ML-r²SCAN+U predicts that MgCd2O4 [Imma] (remark: without LO-TO splitting) has a highest zone-center phonon frequency of 671 cm-1. ML-r2SCAN gives Al6Zn3Cd9Co2Si12 [P4/nmm] (remark: without LO-TO splitting) a highest zone-center phonon frequency of 411 cm-1. ML-r²SCAN+rVV10 gives SrRbBiSe3 [P21/m] (remark: without LO-TO splitting) a highest zone-center phonon frequency of 170 cm-1. ML-r2SCAN gives LaGeAsO6 [P-6c2] (remark: without LO-TO splitting) a highest zone-center phonon frequency of 751 cm-1. ML-r2SCAN gives P2Te2O9 [Fdd2] (remark: without LO-TO splitting) a highest zone-center phonon frequency of 1170 cm-1. ML-r2SCAN gives Mg3Ge4S2O17 [P-1] (remark: without LO-TO splitting) a highest zone-center phonon frequency of 1153 cm-1. ML-r²SCAN+U gives Zn2MnWO6 [R3] (remark: without LO-TO splitting) a highest zone-center phonon frequency of 810 cm-1. ML-r2SCAN gives Li2Sc2TlIn3S9 [R3] (remark: without LO-TO splitting) a highest zone-center phonon frequency of 378 cm-1.